Machine-learning estimates, not calculations

ZnTe, interstitial vanadium diffusion, q = +1 by ML-predicted hybrid DFT (HSE06) -> migration barrier 0.94 eV
LaAlO3 (R-3c), mobile interstitial Fe, q = 0, rhombohedral by estimated r2SCAN -> migration enthalpy 1.31 eV